Crystal & Space group & Theory & λ × ρ_0 [×10⁻¹⁶ Ω m²] \\
\hline
Sn8PdCa4 & R3c & ML-DFT-r2SCAN & 23.8 \\
LuH2 & Fm-3m & ML-DFT-r2SCAN & 14.2 \\
Zn5Co5La2 & Pmmm & ML-DFT-r2SCAN & 20.3 \\
Sn3Zr3Mg16Y14 & C2/c & ML-DFT-r2SCAN & 38.7 \\